Estimates, from a fitted model

# ML-estimated band gap energy [eV]; ML-estimated total thermal conductivity [W/(m K)]; ML-estimated average atomic volume [Å^3]; ML-estimated highest phonon frequency [cm⁻¹]; ML-estimated formation enthalpy [eV/atom]
Li3CrC6O6 3.0 3.1 12.20 1800 -1.2
LiTa3(FeO3)4 2.0 2.5 11.00 830 -2.4
LiY6CrSe2S9 1.7 1.4 22.2 390 -2.0
Li0.5Cu1.55Mn0.98Sn0.99Se4 1.3 1.8 23.9 320 -0.57
Zr0.83Ta1.17N3.03O0.12 1.7 4.6 11.15 840 -1.4
ZrSbI5Cl8 1.7 0.65 34.7 390 -0.9
Cu2.85Ag0.15NO0.396 1.5 3.0 12.56 700 0.10
InErO3 3.7 10 13.82 630 -2.9
KFeSe1.92Si0.08O6 2.6 2.2 14.93 880 -1.4
Tl3Ta2AsSe11 1.2 0.54 27.3 320 -0.47
Cd0.8Cu0.2BiClO2 2.3 1.4 17.92 630 -1.3
triclinic In2(FeSi)3 [P-1] 0.16 4.3 14.53 460 -0.18
AgSbPbSe3 0.76 0.35 26.1 180 -0.31
YB3As4 0.9 21 16.30 720 -0.36
Zn2ZrF8(H2O)6 6.5 1.3 9.10 2700 -1.9
Sr2LaNbO6 4.0 1.7 14.84 740 -3.3